K2WO4 (space group Pnma)
functional: ML-r²SCAN
vibrational Helmholtz energy A$_{vib}$ at 1000 K: -339 meV/atom

SrCaW2O8 (space group I-4m2)
functional: ML-r²SCAN
vibrational Helmholtz energy A$_{vib}$ at 1000 K: -261 meV/atom

GaSiSb (space group P-3m1)
functional: ML-r2SCAN+rVV10
vibrational Helmholtz energy A$_{vib}$ at 1000 K: -373 meV/atom

monoclinic F$_{2}$[B(OH)$_{4}$]Br (space group Pm, #6)
functional: ML-r²SCAN
vibrational Helmholtz energy A$_{vib}$ at 1000 K: -72 meV/atom

GaFeO3 (space group Pnma)
functional: ML-r²SCAN
vibrational Helmholtz energy A$_{vib}$ at 1000 K: -197 meV/atom

CuZnGaS3 (space group I212121)
functional: ML-r2SCAN+rVV10
vibrational Helmholtz energy A$_{vib}$ at 1000 K: -342 meV/atom

tetragonal Fr$_{3}$MnCl$_{5}$ (space group I4/mcm, #140)
functional: ML-r2SCAN+U+rVV10
vibrational Helmholtz energy A$_{vib}$ at 1000 K: -557 meV/atom

orthorhombic Al$_{5}$As$_{3}$Se$_{3}$ (space group Pmm2, #25)
functional: ML-r2SCAN+rVV10
vibrational Helmholtz energy A$_{vib}$ at 1000 K: -336 meV/atom

topaz (Al$_{2}$SiO$_{4}$F$_{2}$)
functional: ML-r²SCAN
vibrational Helmholtz energy A$_{vib}$ at 1000 K: -110 meV/atom

triclinic RbLa$_{2}$Br$_{7}$ (space group P$\bar{1}$, #2)
functional: ML-r2SCAN+rVV10
vibrational Helmholtz energy A$_{vib}$ at 1000 K: -553 meV/atom

triclinic Zr$_{6}$Nb$_{6}$Ga$_{3}$Ni$_{6}$C$_{5}$ (space group P1, #1)
functional: ML-r²SCAN
vibrational Helmholtz energy A$_{vib}$ at 1000 K: -303 meV/atom

monoclinic Be$_{3}$Zn$_{3}$Cd$_{4}$Se$_{10}$ (space group C2, #5)
functional: ML-r2SCAN+rVV10
vibrational Helmholtz energy A$_{vib}$ at 1000 K: -399 meV/atom

trigonal FePd$_{3}$S$_{6}$ (space group P$\bar{3}$1c, #163)
functional: ML-r²SCAN
vibrational Helmholtz energy A$_{vib}$ at 1000 K: -335 meV/atom

tetragonal Nb$_{2}$Co$_{2}$SSb (space group I$\bar{4}$2d, #122)
functional: ML-r²SCAN
vibrational Helmholtz energy A$_{vib}$ at 1000 K: -336 meV/atom

triclinic Mg$_{5}$Cd$_{2}$Sn$_{3}$O$_{13}$ (space group P$\bar{1}$, #2)
functional: ML-r²SCAN
vibrational Helmholtz energy A$_{vib}$ at 1000 K: -207 meV/atom

cubic GaHg$_{4}$S$_{8}$ (space group F$\bar{4}$3m, #216)
functional: ML-r²SCAN
vibrational Helmholtz energy A$_{vib}$ at 1000 K: -448 meV/atom

cubic YNiBi (space group F$\bar{4}$3m, #216)
functional: ML-r²SCAN
vibrational Helmholtz energy A$_{vib}$ at 1000 K: -443 meV/atom

orthorhombic Mn$_{5}$Sn$_{2}$ (space group Ibam, #72)
functional: ML-r²SCAN
vibrational Helmholtz energy A$_{vib}$ at 1000 K: -423 meV/atom

rhombohedral Ba$_{3}$MgS$_{4}$ (space group R$\bar{3}$, #148)
functional: ML-r2SCAN+U
vibrational Helmholtz energy A$_{vib}$ at 1000 K: -420 meV/atom

CsHo(CO3)2 (space group C2/c)
functional: ML-r²SCAN
vibrational Helmholtz energy A$_{vib}$ at 1000 K: -199 meV/atom

triclinic Sr$_{2}$ZnBIr$_{2}$F$_{16}$ (space group P1, #1)
functional: ML-r²SCAN
vibrational Helmholtz energy A$_{vib}$ at 1000 K: -289 meV/atom

TiMnMoO4 (space group R-3)
functional: ML-r2SCAN+U
vibrational Helmholtz energy A$_{vib}$ at 1000 K: -216 meV/atom

Mg2NiNb2O8 (space group C2/c)
functional: ML-r2SCAN+U
vibrational Helmholtz energy A$_{vib}$ at 1000 K: -184 meV/atom

MgAs2S4 (space group R-3m)
functional: ML-r2SCAN+rVV10
vibrational Helmholtz energy A$_{vib}$ at 1000 K: -361 meV/atom